{"formula": "InAsSe4", "sg": "C2/m", "xc": "ML-hybrid DFT (HSE06)", "estimated electronic band gap [eV]": 0.00}
{"formula": "C₃OSc₃Zr", "sg": "#47", "xc": "ML-r²SCAN, quasi-harmonic to first order", "average linear CTE at 300 K (r2SCAN) [10⁻⁶/K]": 7.4}